Calculated results with some random noise added

crystal; space group; case; theory; remark; result
monoclinic gallium oxide; -; Fe_Ga-Ge_Ga complex; approximate HSE; -; Eb (EF = Ev + Eg/2, isolated defects minus complex) 0.08 eV
4H-silicon carbide; -; Si_C-C_i complex; approximate HSE; -; Eb (neutral defects, isolated defects minus complex) 1.61 eV
monoclinic HfO2; P21/c; Sr on Hf's site next to Ta on Hf's site; approximate HSE; -; transition level ε(2−/3−) measured from the VBM 5.74 eV
bixbyite scandium oxide; -; N_O-Zr_Sc complex; approximate HSE; -; Eb ((N_O–Zr_Sc)²⁺ formed from N_O¹⁺ + Zr_Sc¹⁺, isolated defects minus complex) -0.87 eV
WC-type tantalum nitride; -; F_i diffusion; approximate r²SCAN; In r2SCAN a form with the displaced host atom further from the guest, or the host further rearranged, lies up to 1.2 eV below the lowest compact form; migration barrier along [0 0 1] 3.91 eV
HfZrO4; Pc; La on Hf's site next to Sr on Hf's site, an ordered alloy; approximate HSE; the host may rearrange around La_Hf–Sr_Hf(-1); transition level ε(1−/3−) measured from the VBM 1.25 eV
tetragonal germanium dioxide; -; Si_Ge-V_O complex; approximate HSE; -; Eb ((Si_Ge–V_O)⁰ formed from Si_Ge⁰ + V_O⁰, isolated defects minus complex) 0.05 eV
2H-WS2; P63/mmc; O on S's site next to Re on W's site; approximate HSE; the donor level of Re_W is probably too deep; Eb (neutral defects, isolated defects minus complex) -0.49 eV
bixbyite indium oxide; -; V_O-V_O complex; approximate HSE; -; Eb (neutral defects, isolated defects minus complex) 0.72 eV
InGaAs2; P-4m2; N migration by the vacancy mechanism, ordered zinc-blende, on As's site, paired with a vacancy of As, charge +1; approximate r²SCAN; -; migration barrier along [1 0 0] 2.71 eV
sapphire (alumina); -; H_i-H_i complex; approximate HSE; -; Eb ((H_i–H_i)²⁻ formed from H_i¹⁻ + H_i¹⁻, isolated defects minus complex) -0.41 eV
wurtzite zinc oxide; -; F_O-H_i complex; approximate HSE; -; Eb (neutral defects, isolated defects minus complex) -0.6 eV
wurtzite gallium nitride; P63mc; Be_Ga-Zn_Ga complex; approximate HSE; -; Eb (neutral defects, isolated defects minus complex) 0.76 eV
monoclinic ZrO2; P21/c; Mg on Zr's site next to Si on Zr's site; approximate HSE; some electrons of Mg_Zr–Si_Zr(-3) may be the host's own; transition level ε(2−/3−) measured down from the CBM -0.04 eV
hexagonal boron nitride; -; Br_i diffusion, q = +1; approximate HSE; -; migration barrier in the (0 0 1) plane 0.09 eV
cubic yttrium oxide; -; F_O-F_O complex; approximate HSE; -; Eb (EF = Ev + Eg/2, isolated defects minus complex) -0.11 eV
rock-salt magnesium oxide; -; F_O-V_O complex; approximate HSE; -; Eb ((F_O–V_O)³⁺ formed from F_O¹⁺ + V_O²⁺, isolated defects minus complex) -0.98 eV
wurtzite BeO; P63mc; interstitial H next to interstitial H; approximate HSE; -; Eb (p-type limit, EF = Ev, isolated defects minus complex) -0.69 eV
cubic indium phosphide; F-43m; Cd_In-V_In complex; approximate HSE; "Cd_In–v_In can rearrange into a lower defect; v_In can rearrange into a lower defect"; Eb ((Cd_In–V_In)³⁻ formed from Cd_In¹⁻ + V_In²⁻, isolated defects minus complex) -0.01 eV
tetragonal strontium titanate; I4/mcm; Na_Sr-Na_Sr complex; approximate HSE; "sensitive to the host's soft mode; the perfect host can distort, which the reference lacks"; Eb (n-type limit, EF = Ec, isolated defects minus complex) -0.09 eV
C (carbon); Fd-3m; B_C-H_i complex; approximate HSE; -; Eb (n-type limit, EF = Ec, isolated defects minus complex) -1.26 eV
zinc-blende gallium phosphide; -; Cd_Ga-V_Ga complex; approximate HSE; Cd_Ga–v_Ga can rearrange into a lower defect; transition level ε(3−/4−) measured from the VBM 2.06 eV
Si2N2O; Cmc21; In migration by the interstitial mechanism, orthorhombic, charge +1; approximate r²SCAN; -; migration barrier along [0 0 1] 1.35 eV
BAs; F-43m; Be migration by the interstitial mechanism, zinc-blende, charge +2; approximate HSE; -; 3D migration energy barrier Em 1.15 eV
diamond cubic Si; Fd-3m; N on Si's site next to interstitial O; approximate HSE; -; Eb (neutral defects, isolated defects minus complex) 1.15 eV
germanium-I; -; Bi_Ge-P_Ge complex; approximate HSE; -; transition level ε(2+/0) measured down from the CBM 0.73 eV
zinc-blende gallium arsenide; -; V_Ga-mediated Mg_Ga diffusion, q = -4; approximate r²SCAN; "The guest and the vacancy have formal charges of one sign, so they may repel, and be kept together only by the definition; In r2SCAN a form with the empty site further from the guest, or the host further rearranged, lies up to 0.2 eV below the lowest compact form; The r2SCAN search in 216 sites also met a path whose top is at only about 1.8 eV"; 3D migration energy barrier Em 2.2 eV
hexagonal lanthanum oxide; -; Hf_La-V_O complex; approximate HSE; -; Eb ((Hf_La–V_O)²⁺ formed from Hf_La¹⁺ + V_O¹⁺, isolated defects minus complex) -0.48 eV
cubic gallium antimonide; -; Ga_Sb-Si_Sb complex; approximate HSE; Ga_Sb(0) may not be converged; Eb (p-type limit, EF = Ev, isolated defects minus complex) 0.38 eV
α-quartz silica; -; Ga_Si-S_O complex; approximate HSE; -; transition level ε(0/1−) measured down from the CBM 5.14 eV